Q: What does ML-r²SCAN give for TiNiGa/InP(001)?
A: The interface energy E_int is 0.28 J/m2.

Task: estimate the ML-r²SCAN result for iridium in nickel at 750 K.
Answer: segregation free energy at grain boundaries (ΔF_seg) -0.21 eV

Task: estimate the ML-r2SCAN+rVV10 result for Nb(110) on top of WO3(−101) (remark: this method failed a lab check).
Answer: ideal work of separation 2.41 J/m2

Q: What does ML-DD-RSH-CAM give for Sb incorporated on the Sn sublattice (Sb(Sn)) in tin disulfide [I-42d, tetragonal] (remark: further charges may be stable)?
A: The transition level ε(+/0) measured from the VBM is 2.15 eV.

Q: What does ML-r²SCAN give for Rb3FeAg3Sb3O12 [C2/m, monoclinic]?
A: The isotopically pure average lattice thermal conductivity at 300 K (r2SCAN, BTE) is 2.69 W/mK.

Q: What does an ML model of a dielectric-dependent hybrid+SOC give for the BaZrO3/LaInO3 heterojunction, strained to SrZr0.75Sn0.25O3 (001) (remark: this method failed a lab check)?
A: The band offset CBM(second layer) − CBM(first layer) is 0.04 eV.

Q: What does ML-r²SCAN give for Rb3Po4O12 [Im-3m, cubic]?
A: The ΔHf is -1.18 eV atom⁻¹.

Q: What does ML-r²SCAN give for the dilute limit of As doping in palladium?
A: The solution enthalpy referenced to the pure solute element is -0.95 eV.